Rough figures, taken from calculations and perturbed at random

[approximate HSE06] ferroelectric orthorhombic hafnium oxide, yttrium–aluminum defect pair (Y_Hf–Al_Hf): binding energy (Fermi energy at mid-gap, > 0 is attractive) = 0.12 eV
[approximate HSE06] diamond cubic Si (Fd-3m), Zn on Si's site next to interstitial Cu: binding energy (Zn_Si^0 + Cu_i^+ → (Zn_Si-Cu_i)^+, > 0 is attractive) = 0.61 eV
[approximate HSE06] θ-Al2O3 (C2/m), Si on Al's site next to a vacancy of O (remark: Si_Al–v_O(+3) has rearranged away from the named sites): binding energy (Si_Al^+ + v_O^2+ → (Si_Al-v_O)^3+, > 0 is attractive) = -0.4 eV
[approximate HSE06] HZO (Pc, No. 7), silicon–aluminum defect pair (Si_Hf–Al_Hf), ordered alloy phase (remark: the host may rearrange around Al_Hf–Si_Hf(+1)): binding energy (Al_Hf^0 + Si_Hf^+ → (Al_Hf-Si_Hf)^+, > 0 is attractive) = 0.16 eV
[approximate HSE06] gallium nitride, iron–arsenic defect pair (Fe_Ga–As_N): binding energy (As_N^+ + Fe_Ga^0 + h⁺ → (As_N-Fe_Ga)^2+, > 0 is attractive) = 0.47 eV
[approximate HSE06] alpha-quartz silica (P3221, No. 154), sodium–carbon defect pair (Na_i–C_Si) (remark: the host may rearrange around C_Si–Na_i(-2); some electrons of C_Si–Na_i(-2) may be the host's own; C_Si–Na_i can rearrange into a lower defect; some electrons of C_Si(-2) may be the host's own; the host may rearrange around C_Si(-2); the host may rearrange around Na_i(-1)): binding energy (Fermi energy at the conduction band edge, > 0 is attractive) = 1.76 eV
[approximate HSE06] 4H-silicon carbide, phosphorus–beryllium defect pair (P_Si–Be_Si): binding energy (Be_Si^- + P_Si^+ → (Be_Si-P_Si)^0, > 0 is attractive) = 0.68 eV